Neural-network predictions (not calculations):

When Ga5Bi3 [P6_3/mcm] is calculated with ML-r2SCAN+rVV10, the formation energy is 0.18 eV per atom.